Estimates for ideal, clean interfaces

[surrogate r2SCAN+rVV10] cubic TiN(100) grown on t-HfO₂(100) (remark: this method failed a lab check: work of separation): work of separation = 1.56 J/m²
[surrogate r2SCAN+rVV10] Ce(001) on an YTaO₄(1̄11) (M′-fergusonite type) substrate (remark: this method failed a lab check: a work of adhesion's change between two substrates): work of separation = 1.47 J/m²
[surrogate r2SCAN+rVV10] trigonal GaAsO₄(0001) grown on palmierite-type Ba₃P₂O₈(0001): work of separation = 1.17 J/m²
[surrogate r2SCAN+rVV10] P4/mmm CoPt(001) on Fm-3m ErSb(100): work of separation = 2.84 J/m²
[surrogate r2SCAN+rVV10] rhombohedral Ba₂NF(101̄4) grown on triclinic In₄Sn₃O₁₂(001): work of separation = 1.58 J/m²
[surrogate r2SCAN+rVV10] P63/mmc Tc(0001) on I4/mcm CuAl2(101): work of separation = 3.94 J/m²
[surrogate r2SCAN+rVV10] monoclinic Pt₃Si(101̄) grown on orthorhombic Sb₂S₃(100) (remark: this method failed a lab check: work of separation): work of separation = 1.22 J/m²
[surrogate r2SCAN+rVV10] trigonal CaO₂H₂(0001) grown on orthorhombic CaH₂(001): work of separation = 0.8 J/m²
[surrogate r2SCAN+rVV10] Cd(0001) on CoSi2(110) (fluorite structure) (remark: this method has passed no lab check, and failed one on pairs that react): work of separation = 1.68 J/m²
[surrogate r2SCAN+rVV10] face-centered cubic Al(111) grown on cubic YPd₃(110): work of separation = 3.63 J/m²
[surrogate r2SCAN+rVV10] L12 VRh₃(100) grown on orthorhombic YSi(010): work of separation = 3.28 J/m²
[surrogate r2SCAN+rVV10] tetragonal Zr₅Te₄(100) grown on cubic YMg(100): work of separation = 1.37 J/m²